Estimated by a model fitted to DFT

According to estimated r2SCAN+rVV10, Fm-3m Cu(111) on R-3 Te4O9(0001) (remark: this method failed a lab check: work of separation) has a work of separation of 1.02 J/m².

According to estimated r2SCAN+rVV10, a tetragonal MnPd(110)/orthorhombic MoP2(111) junction has a work of separation of 2.69 J/m².

According to estimated r2SCAN+rVV10, a cubic TbHg(100)/orthorhombic GeAsSe(001) junction (remark: this method failed a lab check: work of separation) has a work of separation of 2.78 J/m².

At the estimated r2SCAN+rVV10 level, a palmierite-type Sr3V2O8(01-12)/half-Heusler YNiSb(110) junction shows a work of separation of 1.03 J/m².